Machine-learning estimates.

sodium aluminum phosphide (Na<sub>3</sub>AlP<sub>2</sub>) (P2<sub>1</sub>/c), Gd-for-Na substitution (Gd<sub>Na</sub>) by ML-r2SCAN with HSE06 band edges (remark: further charges may be stable; 4f levels left out) → ε(−/0) − E<sub>v</sub> 2.11 eV
thorium zirconium oxide (Th<sub>3</sub>ZrO<sub>8</sub>) (R-3m), C-for-O substitution (C<sub>O</sub>) by ML-hybrid DFT (HSE06) (remark: further charges may be stable) → ε(−/0) − E<sub>v</sub> 2.95 eV
As<sub>2</sub>Se<sub>3</sub> (C2/m), Sn-for-As substitution (Sn<sub>As</sub>) by ML-r2SCAN+rVV10 with HSE06 band edges (remark: further charges may be stable) → ε(−/0) − E<sub>v</sub> 0.61 eV
rubidium silver phosphide (Rb<sub>5</sub>AgP<sub>2</sub>) (R-3m), Si-for-P substitution (Si<sub>P</sub>) by ML-DD-RSH-CAM (remark: further charges may be stable) → ε(−/0) − E<sub>v</sub> 1.59 eV
CaAlBO<sub>3</sub>F<sub>2</sub> (P-62c), vacant Al site (Va<sub>Al</sub>) by ML-r2SCAN with HSE06 band edges (remark: further charges may be stable) → ε(−/0) − E<sub>v</sub> 2.01 eV
P<sub>2</sub>Te<sub>2</sub>O<sub>9</sub> (Cc), N-for-Te substitution (N<sub>Te</sub>) by ML-hybrid DFT (HSE06) (remark: further charges may be stable) → ε(−/0) − E<sub>v</sub> 1.57 eV
copper vanadium selenide (Cu<sub>3</sub>VSe<sub>4</sub>) (P-43m), Mn-for-vanadium substitution (Mn<sub>V</sub>) by ML-r2SCAN with HSE06 band edges (remark: further charges may be stable) → ε(−/0) − E<sub>v</sub> 0.96 eV
La3CuSiTe7 (P63), Cu on La's site by ML-hybrid DFT (HSE06) (remark: further charges may be stable) → ε(−/0) − E<sub>v</sub> 0.08 eV